Estimates, from a fitted model

For each compound: ML-estimated average volume per atom [Å^3]; ML-estimated enthalpy of formation [eV/atom]; ML-estimated highest phonon frequency [cm⁻¹]
Hg8Ga21 is 20.7 -0.01 190
Ta4NS8 is 19.26 -1.10 655
Na6NbAs3O is 22.7 -0.88 490
Cmcm GeTlAgSe3 is 26.1 -0.31 280
InScS is 21.1 -1.35 308
Fe2SnAg6Se8 is 23.9 -0.27 243
RbCd4Al5Se12 is 26.6 -0.99 405
CuSeO4 (copper selenate) is 12.29 -0.82 937
WGe is 15.15 -0.01 286
I4/mmm Ba2Y3Mn2Zn2O12 is 12.66 -2.90 687
EuSm2ZnO5 is 13.74 -3.27 601
TiAs2H16C6I2 is 12.93 -0.17 2999
C3F6H4N2Nb is 11.45 -1.31 2777
Ta7N is 16.34 -0.34 594
Ba2CsF11Rh2 is 16.49 -2.91 588
Sr4Al0.75Ga0.25CN5 is 16.59 -0.98 1536
AsIr0.85O0.15 is 15.78 -0.43 401
R3 Cu7As6S13 is 19.29 -0.25 375
SmRh1.25Ir0.75 is 17.88 -0.72 230
Dy3PbC is 23.1 -0.69 358
I-43d Nd3Ni3Bi4 is 23.2 -0.72 190
Ca4Fe2O7 is 12.57 -2.71 647
ZrWN2 is 11.08 -1.19 634
K2PrCl5 is 28.1 -2.51 238